Output of a DFT surrogate for possibly hypothetical materials (not first-principles results)

Formula	Theory	Remark	Valence band offset of the film with respect to the substrate [eV]
orthorhombic TiP2S6(100)/cubic InP(110) junction	ML-r2SCAN+rVV10 with HSE06 band edges	-	-1.21
cubic CsCl(110)/orthorhombic Ag2GeS3(100) junction	ML-r2SCAN+rVV10 with HSE06 band edges	-	-1.41
orthorhombic ZrO2(110)/trigonal HfS2(0001) junction	ML-r2SCAN+rVV10 with HSE06 band edges	-	0.02
cubic NaBr(100)/cubic ErNiSb(110) junction	ML-r2SCAN+rVV10 with HSE06 band edges	4f levels left out	-4.44
tetragonal AgAuF4(112)/tetragonal K2PtCl4(100) junction	ML-r2SCAN+rVV10 with HSE06 band edges	-	-1.13
monoclinic InTaO4(010)/orthorhombic Zn2PN3(100) junction	ML-r2SCAN+rVV10 with HSE06 band edges	-	-1.69
orthorhombic Mg2SiO4(100)/orthorhombic GeS(001) junction	ML-r2SCAN+rVV10 with HSE06 band edges	-	-2.30
tetragonal HgCdTe2(100) [zincblende (110)]/tetragonal AgTaF6(001) junction	ML-r2SCAN+rVV10 with HSE06 band edges	-	2.34